Output of a DFT surrogate for known or invented materials.

Crystal & Symmetry & Functional & Remark & Minimum lattice contribution to the thermal conductivity [W m-1 K-1] \\
\hline
orthorhombic RbNa2AgO2 & Pnnm & ML-DFT-r2SCAN & - & 0.657 \\
cubic ScMgRhIn & F-43m & ML-DFT-r2SCAN & probably metallic, and in good metals electrons carry most of the heat & 0.763 \\
V4In12Ga3Ge2W2 & P-42m & ML-DFT-r2SCAN & probably metallic, and in good metals electrons carry most of the heat & 0.720 \\
BaNiTiGe5 & Imm2 & ML-DFT-r2SCAN & probably metallic, and in good metals electrons carry most of the heat & 0.736 \\
tetragonal Ca3ScAg2 & P4/mmm & ML-DFT-r2SCAN & probably metallic, and in good metals electrons carry most of the heat & 0.494 \\
monoclinic Sc3Hf3CoBi2 & C2/m & ML-DFT-r2SCAN & probably metallic, and in good metals electrons carry most of the heat & 0.590 \\
tetragonal CaZnCuSn8Ru & I-42m & ML-DFT-r2SCAN & probably metallic, and in good metals electrons carry most of the heat & 0.448 \\
monoclinic Ta2Al3 & C2/m & ML-DFT-r2SCAN & probably metallic, and in good metals electrons carry most of the heat & 1.04 \\
tetragonal InNd2Te & P4/mmm & ML-r2SCAN+rVV10 & probably metallic, and in good metals electrons carry most of the heat & 0.421 \\
orthorhombic Au7Rh3 & Cmmm & ML-r2SCAN+rVV10 & probably metallic, and in good metals electrons carry most of the heat & 0.561 \\
WPtAg & I4mm & ML-DFT-r2SCAN & probably metallic, and in good metals electrons carry most of the heat & 0.740 \\
tetragonal Al2ThZn3 & P4/mmm & ML-DFT-r2SCAN & probably metallic, and in good metals electrons carry most of the heat & 0.794 \\